Estimated by a model fitted to DFT

Calculations on the TaN-terminated ε-TaN-type TaN(0001)–RuAl(110) interface with surrogate r2SCAN+rVV10 (remark: this method has passed no lab check, and failed one on pairs that react) yield a work of interfacial separation per unit area of 2.8 J/m2.

With surrogate r2SCAN+rVV10, we obtain for the Hf(0001) (P6_3/mmc)/TiGe2(010) (Fddd) interface an interface separation energy of 3.4 J/m2.

Calculations on the AlGaN2(010) (Pmc2_1) [wurtzite (10-10)]/TeO3(01-12) (R-3c) interface with surrogate r2SCAN+rVV10 yield an interface separation energy of 1.8 J/m2.

With surrogate r2SCAN+rVV10, we obtain for the TiB2(0001) (P6/mmm)/ThRh3(111) (Pm-3m) interface an interface separation energy of 5.5 J/m2.